Formula & Symmetry & Functional & Absorption threshold for vertical transitions at α = 1 μm⁻¹ [eV] \\
\hline
LuSbS4 & P-1 & ML-r2SCAN+rVV10 shifted to the HSE06 gap & 2.11 \\
RbSr2CrF8 & P21/c & ML-r2SCAN+U shifted to the HSE06 gap & 6.83 \\
Cu2HfTe2S & C2/m & ML-r2SCAN shifted to the HSE06 gap & 1.14 \\
BaBeSe2 & Cm & ML-r2SCAN shifted to the HSE06 gap & 3.18 \\
Rb4CdCl6 & R-3c & ML-r2SCAN+rVV10 shifted to the HSE06 gap & 5.72 \\
KNaAg2Cl4 & I222 & ML-r2SCAN+rVV10 shifted to the HSE06 gap & 4.11 \\
HfPaSnSe2Cl7 & C2/m & ML-r2SCAN+rVV10 shifted to the HSE06 gap & 2.54 \\
Sr2Cu4Pb10S7O7 & P1 & ML-r2SCAN+rVV10 shifted to the HSE06 gap & 1.82 \\
Rb2BeAsH & P21/m & ML-r2SCAN+rVV10 shifted to the HSE06 gap & 2.92 \\
Cs4CuAs2Br12 & C2/m & ML-r2SCAN+rVV10 shifted to the HSE06 gap & 1.22 \\
Na2Cu2NpS4 & C2/m & ML-r2SCAN shifted to the HSE06 gap & 1.84 \\
KUO3Br & P21/m & ML-r2SCAN+rVV10 shifted to the HSE06 gap & 3.53 \\
ZnHg2NiF8 & P-1 & ML-r2SCAN+U shifted to the HSE06 gap & 3.90 \\
Sr3ZnRuSbO9 & P-3m1 & ML-r2SCAN+U shifted to the HSE06 gap & 2.70 \\
Cs2CuCrF6 & P4/mmm & ML-r2SCAN shifted to the HSE06 gap & 2.80 \\
Y2(SiN2)3 & R-3c & ML-r2SCAN shifted to the HSE06 gap & 4.47 \\
AlPaZrO6 & P-31c & ML-r2SCAN+U shifted to the HSE06 gap & 5.08 \\
Y2Al2GeS8 & P3 & ML-r2SCAN shifted to the HSE06 gap & 3.20 \\
Rb2Ni2Si8O19 & P21/m & ML-r2SCAN shifted to the HSE06 gap & 5.70 \\
BaY3F11 & Pmma & ML-r2SCAN shifted to the HSE06 gap & 9.61 \\
Cu3Sn(PO4)4 & Pm & ML-r2SCAN shifted to the HSE06 gap & 1.51 \\
Na5AmO6 & C2/m & ML-r2SCAN shifted to the HSE06 gap & 3.29 \\
CoVO4 & P21/c & ML-r2SCAN+U shifted to the HSE06 gap & 2.98 \\
CsRb2Ag3N2 & R-3m & ML-r2SCAN+rVV10 shifted to the HSE06 gap & 1.82 \\
RbTlCd3CuBSe7 & C2 & ML-r2SCAN+rVV10 shifted to the HSE06 gap & 1.33 \\
CaSnO3 & R-3 & ML-r2SCAN shifted to the HSE06 gap & 5.14 \\
C26H10F2O4Se2 & P-1 & ML-r2SCAN+rVV10 shifted to the HSE06 gap & 2.33 \\
LaBiF6 & P42/m & ML-r2SCAN shifted to the HSE06 gap & 6.68 \\
C14H8S4 & Cc & ML-r2SCAN+rVV10 shifted to the HSE06 gap & 2.92 \\
NaErP2S6 & P-4n2 & ML-r2SCAN shifted to the HSE06 gap & 3.88 \\
Zn3ScN3 & Cmcm & ML-r2SCAN shifted to the HSE06 gap & 1.78 \\
K3TeS2 & P-62m & ML-r2SCAN+rVV10 shifted to the HSE06 gap & 2.93 \\